Compound  Symmetry  Case  Theory  Remark  Result
Ge–As–Se glass (34 at.% Ge, 11 at.% As and 55 at.% Se)  -  -  ML-hybrid DFT (HSE06)  a learned potential made the glass  estimated band gap excluding tail states 2.00 eV
La0.6P0.4O0.91N0.39 gate dielectric on 4H-SiC  -  -  ML-r²SCAN with hybrid band edges  a learned potential made the glass; this method failed a lab check  conduction band offset (CBO, the insulator relative to the semiconductor) 1.06 eV
TaGeOx glass (Ta:Ge = 79:21)  -  -  ML-r²SCAN+rVV10  a learned potential made the glass  formation energy -2.78 eV/atom
In4Li3As9H6O33  P2_1/c  -  ML-DFT (r2SCAN)  -  formation energy -1.52 eV/atom
Pd2Sn3NiFe9  Pmmm  -  ML-DFT (r2SCAN)  -  formation energy -0.01 eV/atom
PbTiI6  P-1  -  ML-r²SCAN+rVV10  -  hole effective mass m_h* 1.15 m0
Sm3Ba3NaSi6O20  Pnma  -  ML-DFT (r2SCAN)  -  hole effective mass m_h* 11.8 m0
Si–As–Te glass (12 at.% Si, 43 at.% As and 45 at.% Te)  -  -  ML-r²SCAN+D3  a learned potential made the glass  formation energy 0.09 eV/atom
KInSb4  Fdd2  -  ML-r²SCAN+rVV10  -  α_V/3 at 300 K 14.8 10⁻⁶/K
Si14H10ClN3O4  P-1  -  ML-r²SCAN+rVV10  -  hole effective mass m_h* 2.21 m0
GaSb(001)–Mg interface  -  -  ML-DFT (r2SCAN)  -  interfacial energy 0.04 J/m²
Ta2Sc5N8(001)  C2/m  -  ML-DFT (r2SCAN)  -  specific surface energy 1.46 J/m²
Si-Sr-Al-O-N glass (cation ratio Si:Sr:Al = 57:30:13, N/(N+O) = 0.21)  -  -  ML-DFT (r2SCAN)  a learned potential made the glass  formation energy -2.67 eV/atom
Si0.39Al0.32La0.29Ox glass  -  -  ML-r²SCAN with HSE06's shift  a learned potential made the glass; this method failed a lab check  estimated E_Tauc 6.42 eV
ordered BaI1.5Br0.5  C2/m  -  ML-r²SCAN+rVV10  -  electron effective mass 0.76 m0
FeCoCa2O5  Iba2  -  ML-r²SCAN+U  -  electron effective mass 4.2 m0
barium tellurite  Pnma  -  ML-DFT (r2SCAN)  without LO-TO splitting  ω_max(Γ) 753 cm^-1
GaLa2SbO6  R-3  temperature: 300  ML-DFT (r2SCAN)  -  isotropic average of the lattice thermal conductivity tensor at 300 K without isotopic disorder (phonon Boltzmann equation, r2SCAN meta-GGA) 1.73 W/mK
tetragonal InGaP2(100) [zincblende (110)]/cubic C(100)  -  -  ML-r²SCAN+rVV10 with HSE06 band edges  -  valence band offset of the film with respect to the substrate -0.02 eV
Ge–Te–Se–S glass (5 at.% Ge, 21 at.% Te, 64 at.% Se and 10 at.% S)  -  -  ML-r²SCAN+D3  a learned potential made the glass  formation energy 0.04 eV/atom
ZrIrHf2  P1  -  ML-DFT (r2SCAN)  -  plasma frequency ω_p 2.14 eV
Zn0.875Cd0.125Se/AlP0.625Sb0.375 on a (001) GaAs0.875P0.125 substrate  -  -  ML-HSE06 + spin-orbit coupling  this method failed a lab check  valence band offset of the first layer with respect to the second layer -0.97 eV
GaN(0001)–Sr5Si3 interface  -  -  ML-DFT (r2SCAN)  -  interfacial energy 0.96 J/m²
Si-Sc-Ta-O-N glass (cation ratio Si:Sc:Ta = 69:27:4, N/(N+O) = 0.06)  -  -  ML-hybrid DFT (HSE06)  a learned potential made the glass  estimated band gap including tail states 4.91 eV